Surrogate-model predictions for materials that may not exist (not calculations)

| compound | space group | theory | imaginary dielectric function ε2 (interband only) at 2 eV |
|---|---|---|---|
| In2PtY8 | C2/m, no. 12 | ML-DFT (r2SCAN) | 16.9 |
| Sc3Co2Ga | P4/mmm | ML-DFT (r2SCAN) | 16.7 |
| CuMnNi2 | Cmcm, no. 63 | ML-DFT (r2SCAN) | 21.9 |
| Ge2IrY2 | C2/m, no. 12 | ML-DFT (r2SCAN) | 14.2 |
| Sr4Ca3Sn3N2 | Cmmm | ML-DFT (r2SCAN) | 10.9 |
| AgAl4Cr3Nb4Sb7 | P-3m1, no. 164 | ML-DFT (r2SCAN) | 17.7 |
| Al2Bi5K5 | C2/m, no. 12 | ML-DFT (r2SCAN) | 8.9 |
| Au3Ga4Sr2Te | P-4m2, no. 115 | ML-DFT (r2SCAN) | 16.4 |